Values estimated by a neural network (not first-principles results):

Within ML-hybrid DFT (HSE06), N_Sb in potassium antimonide KSb (space group P21/c) (remark: further charges may be stable) is found to have a (0/+) thermodynamic transition level below the conduction band edge of 1.03 eV.
Within ML-DFT (r2SCAN), the magnesium hafnium titanium nitride Mg3Hf2TiN6 (space group C2/m) is found to have a vibrational frequency with the highest IR intensity of 223 cm-1.
Within ML-hybrid DFT (HSE06), C13H11ClO4 (space group P-1) is found to have an estimated electronic band gap E_g with SOC included of 3.47 eV.
Sb3Se6Y (space group P21/c) was studied in ML-DFT (r2SCAN), where its bulk modulus (K) equals 28 GPa.